Within ML-DFT-r2SCAN, AcZrSbO6 in P-31c is found to have a static εr of 15.8.
LaCu2(10-11) with a BaO(100) overlayer was studied in ML-r2SCAN+rVV10 (remark: this method failed a lab check), where its work of separation W_sep equals 1.06 J/m2.
Ti7InRhAu2 in P-3m1 was studied in ML-DFT-r2SCAN, where its bare plasma frequency ωpl equals 2.33 eV.
Within ML-DFT-r2SCAN, KDy(SO4)2·H2O in P21/c (evaluated at temperature T = 300 K) is found to have a lattice thermal conductivity without isotope scattering of 1.15 W m⁻¹ K⁻¹.
Within ML-DFT-r2SCAN, Co2TiAl in Fm-3m is found to have an E_form of -0.60 eV atom⁻¹.
Ba3YAl2O8 in P2/c was studied in ML-DFT-r2SCAN (remark: without LO-TO splitting), where its maximum zone-center phonon frequency (no LO-TO splitting) equals 855 cm⁻¹.
Within ML-r2SCAN and r2SCAN+rVV10, InSiS3 in P-31m is found to have a static εr of 10.9.
Within ML-r2SCAN+rVV10 with HSE06 band edges, Ge on As's site in Al2SbAs in P-4m2 (remark: further charges may be stable) is found to have a (0/−1) defect level above the top of the valence band of 0.08 eV.
gallium in rhodium at 600 K was studied in ML-DFT-r2SCAN, where its Gibbs free energy of grain boundary segregation equals -0.33 eV.
The (103) surface of Cs2NaBrF6 in I4/mmm (from the bulk band edges) was studied in ML-DFT-r2SCAN, where its ionisation energy equals 6.73 eV.
Within ML-r2SCAN with HSE06 band edges, the NbCr2–CdTe(110) interface (remark: this method failed a lab check) is found to have a Schottky barrier to the conduction band of -0.05 eV.
an amorphous SiO2/HfO2 stack with an oxide layer whose cations are 50% indium and 50% tin was studied in ML-DFT-r2SCAN (remark: a learned potential made the glass; this method failed a lab check; the HfO2 is largely crystalline), where its threshold-voltage change (ΔVTH) equals -0.083 V.
Within ML-DFT-HSE06, MgZn8Si2O13(0001) in R-3 (from the bulk band edges) is found to have an ionisation energy of 7.22 eV.
Ni12Al4C in Amm2 was studied in ML-DFT-r2SCAN, where its bare plasma frequency ωpl equals 2.54 eV.
the interface of SrSnO3 with LaScO3 grown on SrSnO3(001) was studied in an ML model of a dielectric-dependent hybrid with spin–orbit coupling (remark: this method failed a lab check), where its barrier height for holes going from the first layer to the second layer equals -0.64 eV.
Within ML-r2SCAN+rVV10, BiOCl monolayer on a Ti(11-20) electrode is found to have an unrelaxed work of separation W_sep of 4.32 J/m2.